a Sr$_x$Pb$_{1-x}$TiO$_3$ (x = 0.5)/lanthanum aluminate heterostructure grown on Ca$_{0.5}$Pb$_{0.5}$SnO$_3$(001) was studied in an ML model of a dielectric-dependent hybrid + SOC (remark: this method failed a lab check), where its valence band lineup (first layer measured from the second layer) equals 0.90 eV.
KNbO3/CaZr0.75Ti0.25O3 on NaTaO3(001) was studied in an ML model of a dielectric-dependent hybrid + SOC (remark: this method failed a lab check), where its valence band lineup (first layer measured from the second layer) equals 0.20 eV.
a SrZr$_x$Ge$_{1-x}$O$_3$ (x = 0.25)/barium zirconate heterostructure grown on CaSnO$_3$(001) was studied in an ML model of a dielectric-dependent hybrid + SOC (remark: this method failed a lab check), where its valence band lineup (first layer measured from the second layer) equals 0.27 eV.
a lead titanate/BiGaO$_3$ heterostructure grown on Ca$_{0.5}$Pb$_{0.5}$SnO$_3$(001) was studied in an ML model of a dielectric-dependent hybrid + SOC (remark: this method failed a lab check), where its valence band lineup (first layer measured from the second layer) equals 0.19 eV.
a β-AlGaO$_3$/β-Al$_{0.25}$In$_{0.5}$Ga$_{1.25}$O$_3$ heterostructure grown on β-In$_{0.25}$Ga$_{1.75}$O$_3$(010) was studied in an ML model of a dielectric-dependent hybrid + SOC (remark: this method failed a lab check), where its valence band lineup (first layer measured from the second layer) equals -0.10 eV.
Within an ML model of a dielectric-dependent hybrid + SOC, a β-(Al$_x$Ga$_{1-x}$)$_2$O$_3$ (x = 0.625)/β-Al$_{0.25}$In$_{0.25}$Ga$_{1.5}$O$_3$ heterostructure grown on β-Al$_{0.5}$Ga$_{1.5}$O$_3$(001) (remark: this method failed a lab check) is found to have a valence band lineup (first layer measured from the second layer) of -0.24 eV.
Within an ML model of a dielectric-dependent hybrid + SOC, a Sr$_x$Pb$_{1-x}$SnO$_3$ (x = 0.5)/AgTa$_x$Sb$_{1-x}$O$_3$ (x = 0.25) heterostructure grown on KTaO$_3$(001) (remark: this method failed a lab check) is found to have a valence band lineup (first layer measured from the second layer) of 0.12 eV.
Within an ML model of a dielectric-dependent hybrid + SOC, Ba0.5Sr0.5HfO3/KTaO3 on KTaO3(001) (remark: this method failed a lab check) is found to have a valence band lineup (first layer measured from the second layer) of -0.10 eV.
a potassium niobate/K$_{0.5}$Ag$_{0.5}$Ta$_{0.5}$Nb$_{0.5}$O$_3$ heterostructure grown on LaInO$_3$(001) was studied in an ML model of a dielectric-dependent hybrid + SOC (remark: this method failed a lab check), where its valence band lineup (first layer measured from the second layer) equals -0.03 eV.
a potassium niobate/Ba$_x$Pb$_{1-x}$HfO$_3$ (x = 0.5) heterostructure grown on SrZr$_{0.5}$Hf$_{0.5}$O$_3$(001) was studied in an ML model of a dielectric-dependent hybrid + SOC (remark: this method failed a lab check), where its valence band lineup (first layer measured from the second layer) equals -0.21 eV.
a La$_x$Bi$_{1-x}$InO$_3$ (x = 0.5)/calcium zirconate heterostructure grown on SrTiO$_3$(001) was studied in an ML model of a dielectric-dependent hybrid + SOC (remark: this method failed a lab check), where its valence band lineup (first layer measured from the second layer) equals 1.19 eV.
K0.5Na0.5SbO3/SrHfO3 on KTaO3(001) was studied in an ML model of a dielectric-dependent hybrid + SOC (remark: this method failed a lab check), where its valence band lineup (first layer measured from the second layer) equals -0.17 eV.
Within an ML model of a dielectric-dependent hybrid + SOC, a PbZr$_x$Ti$_{1-x}$O$_3$ (x = 0.5)/Ca$_x$Pb$_{1-x}$HfO$_3$ (x = 0.5) heterostructure grown on SrHf$_{0.25}$Ti$_{0.75}$O$_3$(001) (remark: this method failed a lab check) is found to have a valence band lineup (first layer measured from the second layer) of -0.18 eV.
Within an ML model of a dielectric-dependent hybrid + SOC, a PbSn$_x$Ti$_{1-x}$O$_3$ (x = 0.5)/Ba$_x$Ca$_{1-x}$GeO$_3$ (x = 0.5) heterostructure grown on LaScO$_3$(001) (remark: this method failed a lab check) is found to have a valence band lineup (first layer measured from the second layer) of 0.69 eV.
Within an ML model of a dielectric-dependent hybrid + SOC, a strontium zirconate/Ba$_{0.5}$Sr$_{0.5}$Sn$_{0.75}$Ge$_{0.25}$O$_3$ heterostructure grown on AgTaO$_3$(001) (remark: this method failed a lab check) is found to have a valence band lineup (first layer measured from the second layer) of 0.05 eV.
a K$_x$Na$_{1-x}$NbO$_3$ (x = 0.5)/NaNb$_x$Sb$_{1-x}$O$_3$ (x = 0.75) heterostructure grown on SrTiO$_3$(001) was studied in an ML model of a dielectric-dependent hybrid + SOC (remark: this method failed a lab check), where its valence band lineup (first layer measured from the second layer) equals 0.29 eV.
Within an ML model of a dielectric-dependent hybrid + SOC, a potassium niobate/Ba$_{0.5}$Sr$_{0.5}$Zr$_{0.75}$Sn$_{0.25}$O$_3$ heterostructure grown on KNbO$_3$(001) (remark: this method failed a lab check) is found to have a valence band lineup (first layer measured from the second layer) of 0.44 eV.
Within an ML model of a dielectric-dependent hybrid + SOC, AgTaO3/Sr0.5Ca0.5HfO3 on PrScO3(001) (remark: this method failed a lab check) is found to have a valence band lineup (first layer measured from the second layer) of 1.08 eV.
Within an ML model of a dielectric-dependent hybrid + SOC, a lanthanum indate/K$_{0.5}$Ag$_{0.5}$Ta$_{0.75}$As$_{0.25}$O$_3$ heterostructure grown on Ba$_{0.5}$Pb$_{0.5}$HfO$_3$(001) (remark: this method failed a lab check) is found to have a valence band lineup (first layer measured from the second layer) of -0.12 eV.
Within an ML model of a dielectric-dependent hybrid + SOC, a BaTi$_x$Ge$_{1-x}$O$_3$ (x = 0.5)/lanthanum aluminate heterostructure grown on Ba$_{0.5}$Sr$_{0.5}$TiO$_3$(001) (remark: this method failed a lab check) is found to have a valence band lineup (first layer measured from the second layer) of 0.01 eV.
a La$_x$Bi$_{1-x}$LuO$_3$ (x = 0.5)/lead metastannate heterostructure grown on GdScO$_3$(001) was studied in an ML model of a dielectric-dependent hybrid + SOC (remark: this method failed a lab check), where its valence band lineup (first layer measured from the second layer) equals 0.51 eV.
a lanthanum scandate/Ba$_{0.5}$Pb$_{0.5}$Hf$_{0.75}$Ti$_{0.25}$O$_3$ heterostructure grown on SrTiO$_3$(001) was studied in an ML model of a dielectric-dependent hybrid + SOC (remark: this method failed a lab check), where its valence band lineup (first layer measured from the second layer) equals -0.61 eV.
NaTa0.25Sb0.75O3/SrSnO3 on LaAlO3(001) was studied in an ML model of a dielectric-dependent hybrid + SOC (remark: this method failed a lab check), where its valence band lineup (first layer measured from the second layer) equals -0.21 eV.
Within an ML model of a dielectric-dependent hybrid + SOC, a Ca$_x$Pb$_{1-x}$HfO$_3$ (x = 0.5)/potassium metaantimonate heterostructure grown on KTaO$_3$(001) (remark: this method failed a lab check) is found to have a valence band lineup (first layer measured from the second layer) of 1.33 eV.